Machine-learning estimates, not calculations

According to ML-estimated DFT-HSE06, Hf-site Mo neighboring Hf-site Sn in monoclinic hafnium(IV) oxide [P21/c] has a pair binding energy for neutral pair from neutral constituents (positive means attraction) of 0.02 eV.